Q: What does ML-DFT-r2SCAN give for a (21$\bar{3}$1)-oriented surface of hexagonal Fe$_{7}$P$_{42}$Pd$_{8}$Pt$_{3}$Rh$_{4}$ (P$\bar{6}$m2)?
A: The work function is 5.1 eV.

Q: What does ML-r2SCAN+rVV10 give for a (111)-oriented surface of rock-salt ThGe?
A: The work function is 2.7 eV.

Q: What does ML-DFT-r2SCAN give for the (100) surface of CoGa4 (Im-3m)?
A: The work function is 4.2 eV.

Task: estimate the ML-DFT-r2SCAN result for a (201)-oriented surface of tetragonal Sc$_{2}$Ag$_{2}$Sn (P4/mbm).
Answer: work function 3.9 eV

Task: estimate the ML-DFT-r2SCAN result for a (100)-oriented surface of monoclinic IrCu (C2/m).
Answer: work function 4.9 eV

Q: What does ML-DFT-r2SCAN give for a (101)-oriented surface of orthorhombic Y$_{3}$NiSi$_{3}$ (Imm2)?
A: The work function is 3.1 eV.

Task: estimate the ML-DFT-r2SCAN result for a (210)-oriented surface of cubic Co$_{6}$GaAl (Pm$\bar{3}$).
Answer: work function 4.5 eV

Q: What does ML-r2SCAN+rVV10 give for a (110)-oriented surface of monoclinic Ba$_{2}$YSe$_{3}$ (C2/m)?
A: The work function is 2.2 eV.